At the ML-HSE06 + spin-orbit coupling level, the In$_{0.25}$Al$_{0.0625}$Ga$_{0.6875}$Sb/In$_x$Al$_{1-x}$As (x = 0.5625) heterojunction, coherently strained to (001)-oriented GaSb (remark: this method failed a lab check) shows a valence-band offset (first layer minus the second layer) of 0.75 eV.
At the ML-HSE06 + spin-orbit coupling level, In0.125Al0.875As0.5P0.5/In0.25Al0.75As0.125P0.875 on Al0.75Ga0.25As(110) (remark: this method failed a lab check) shows a valence-band offset (first layer minus the second layer) of 0.10 eV.
According to ML-HSE06 + spin-orbit coupling, the Zn$_{0.375}$Cd$_{0.625}$S$_{0.25}$Se$_{0.75}$/GaP heterojunction, coherently strained to (110)-oriented InP (remark: this method failed a lab check) has a valence-band offset (first layer minus the second layer) of -0.79 eV.
At the ML-HSE06 + spin-orbit coupling level, the In$_x$Ga$_{1-x}$As (x = 0.1875)/Si$_{0.78125}$Ge$_{0.125}$Sn$_{0.09375}$ heterojunction, coherently strained to (001)-oriented GaAs (remark: this method failed a lab check) shows a valence-band offset (first layer minus the second layer) of -0.03 eV.
According to ML-HSE06 + spin-orbit coupling, GaSb/In0.875Al0.125As0.9375Sb0.0625 on Al0.5Ga0.5Sb(001) (remark: this method failed a lab check) has a valence-band offset (first layer minus the second layer) of 0.52 eV.
At the ML-HSE06 + spin-orbit coupling level, the In$_{0.875}$Al$_{0.125}$As$_{0.875}$P$_{0.125}$/AlAs heterojunction, coherently strained to (001)-oriented Al$_{0.875}$Ga$_{0.125}$Sb (remark: this method failed a lab check) shows a valence-band offset (first layer minus the second layer) of 0.11 eV.
According to ML-HSE06 + spin-orbit coupling, In0.625Ga0.375As0.6875P0.3125/Cd0.8125Mg0.1875Se on InAs(001) (remark: this method failed a lab check) has a valence-band offset (first layer minus the second layer) of 0.95 eV.
At the ML-HSE06 + spin-orbit coupling level, the InAs$_{1-x}$Sb$_x$ (x = 0.25)/In$_x$Ga$_{1-x}$Sb (x = 0.1875) heterojunction, coherently strained to (001)-oriented AlP$_{0.1875}$Sb$_{0.8125}$ (remark: this method failed a lab check) shows a valence-band offset (first layer minus the second layer) of -0.40 eV.